Machine-learning estimates, not calculations

Calculations on I4/mcm CuAl2(110) on R-3c Cr2O3(0001) with surrogate r²SCAN+rVV10 (remark: this method failed a lab check: work of separation) yield a work per unit area to separate the interface into two free surfaces of 3.12 J/m2. Calculations on the MgAl2Se4(0001)/InVO4(010) interface with surrogate r²SCAN+rVV10 yield a work per unit area to separate the interface into two free surfaces of 0.3 J/m2. Calculations on the LaRh(010)/KTaO3(100) interface with surrogate r²SCAN+rVV10 (remark: this method failed a lab check: work of separation) yield a work per unit area to separate the interface into two free surfaces of 0.87 J/m2. With surrogate r²SCAN+rVV10, we obtain for the Nb2B3(010)/WP2(010) interface a work per unit area to separate the interface into two free surfaces of 3.46 J/m2. With surrogate r²SCAN+rVV10, we obtain for P-6m2 TaN(10-10) on F-43m GaAs(110) (remark: this method failed a lab check: work of separation) a work per unit area to separate the interface into two free surfaces of 0.49 J/m2. Calculations on the NdHg(100)/BaSiF6(11-20) interface with surrogate r²SCAN+rVV10 (remark: this method failed a lab check: work of separation) yield a work per unit area to separate the interface into two free surfaces of 0.71 J/m2. With surrogate r²SCAN+rVV10, we obtain for the Pd(111)/Hf(10-11) interface a work per unit area to separate the interface into two free surfaces of 5.28 J/m2. With surrogate r²SCAN+rVV10, we obtain for the tetragonal YSi2(103)/RuAl2(111) interface (remark: this method failed a lab check: work of separation) a work per unit area to separate the interface into two free surfaces of 2.29 J/m2. With surrogate r²SCAN+rVV10, we obtain for Pt3Sn(111) on SrO(110) (rock salt structure) (remark: this method failed a lab check: a work of adhesion's change between two substrates) a reversible work per unit area to separate the interface into two free surfaces of 1.61 J/m2. With surrogate r²SCAN+rVV10, we obtain for the Cu6Sn5(001)/Hf3Si2(100) interface a work per unit area to separate the interface into two free surfaces of 3.39 J/m2. With surrogate r²SCAN+rVV10, we obtain for the CuAl2(101)/CaGeN2(110) interface (remark: this method failed a lab check: work of separation) a work per unit area to separate the interface into two free surfaces of 1.63 J/m2. With surrogate r²SCAN+rVV10, we obtain for Fdd2 Ba3P4(010) on R-3m CaCN2(11-20) a work per unit area to separate the interface into two free surfaces of 0.89 J/m2.